Machine-learning estimates, not calculations

ML-estimated r2SCAN+rVV10 gives LaPd3(100) (Pm-3m)/HfSi2(010) (Cmcm) a work of separation of 4.08 J/m².

ML-estimated r2SCAN+rVV10 predicts that NiAs(10-10) (P63/mmc)/MnS(100) (Fm-3m) (remark: this method failed a lab check: work of separation) has a work of separation of 0.69 J/m².

ML-estimated r2SCAN+rVV10 gives Sc(0001)/AlF3(01−12) (rhombohedral trifluoride structure) (remark: this method failed a lab check: a work of adhesion's change between two substrates) a work of separation of 1.39 J/m².

ML-estimated r2SCAN+rVV10 predicts that LaRu2(110) (Fd-3m)/Bi(01-12) (R-3m) has a work of separation of 2.25 J/m².

ML-estimated r2SCAN+rVV10 predicts that Mo5Si3(110) (I4/mcm)/SrBi2O4(100) (C2/m) (remark: this method failed a lab check: work of separation) has a work of separation of 1.15 J/m².

ML-estimated r2SCAN+rVV10 predicts that Imma Ca3GeO(121) on Pn-3m Ag2O(110) has a work of separation of 3.13 J/m².

ML-estimated r2SCAN+rVV10 predicts that Sb2Te(0001) (P-3m1)/NiWO4(120) (P2/c) (remark: this method failed a lab check: work of separation) has a work of separation of 0.53 J/m².

ML-estimated r2SCAN+rVV10 gives P21 HfZrO4(001) [ferroelectric hafnia (100)] on R-3c GaF3(01-12) a work of separation of 1.96 J/m².

ML-estimated r2SCAN+rVV10 predicts that Se(10-10) (P3121)/TiS2(0001) (P-3m1) has a work of separation of 0.28 J/m².

ML-estimated r2SCAN+rVV10 gives InTe(100) (Fm-3m)/Pd3Sn(100) (Pm-3m) a work of separation of 2.17 J/m².

ML-estimated r2SCAN+rVV10 gives Pt(110) (Fm-3m)/ZrSi2(010) (Cmcm) a work of separation of 5.06 J/m².

ML-estimated r2SCAN+rVV10 gives PdSe2(001) (Pbca)/Cu3TaTe4(100) (P-43m) a work of separation of 0.6 J/m².

ML-estimated r2SCAN+rVV10 predicts that Im-3m K(111) on Cmcm BaPdS2(010) (remark: this method failed a lab check: work of separation) has a work of separation of 0.7 J/m².

ML-estimated r2SCAN+rVV10 gives KMgH3(110) (Pm-3m)/ScAlN2(110) (Pmc21) [wurtzite (10-10)] a work of separation of 1.12 J/m².

ML-estimated r2SCAN+rVV10 predicts that RuAl(110) on La2SiO5(100) (X1 oxyorthosilicate structure) (remark: this method failed a lab check: a work of adhesion's change between two substrates) has a work of separation of 1.12 J/m².

ML-estimated r2SCAN+rVV10 predicts that CoAl(110)/HfN(110) (rock salt structure) (remark: this method has passed no lab check, and failed one on pairs that react) has a work of separation of 3.45 J/m².

ML-estimated r2SCAN+rVV10 gives NaCl(100) (Fm-3m)/Ba2NF(10-14) (R-3m) a work of separation of 0.59 J/m².

ML-estimated r2SCAN+rVV10 predicts that Cr3C(010) (Pnma)/PbSb2O6(11-20) (P-31m) (remark: this method failed a lab check: work of separation) has a work of separation of 4.15 J/m².

ML-estimated r2SCAN+rVV10 predicts that PrB6(111) (Pm-3m)/LaCu2(0001) (P6/mmm) has a work of separation of 2.26 J/m².

ML-estimated r2SCAN+rVV10 predicts that LaMg2(100) (Fd-3m)/TiC(100) (Fm-3m) has a work of separation of 2.2 J/m².

ML-estimated r2SCAN+rVV10 gives Fm-3m Ag(110) on R32 Ni3S2(10-11) a work of separation of 1.44 J/m².

ML-estimated r2SCAN+rVV10 predicts that CdUO4(010) (Cmmm)/AgI(110) (F-43m) has a work of separation of 0.42 J/m².

ML-estimated r2SCAN+rVV10 predicts that P-6m2 ZrTe(11-20) on I4/mcm W2B(001) has a work of separation of 2.74 J/m².

ML-estimated r2SCAN+rVV10 gives P4/nmm CuMnAs(001) on Pm-3n Nb3Pt(110) a work of separation of 3.98 J/m².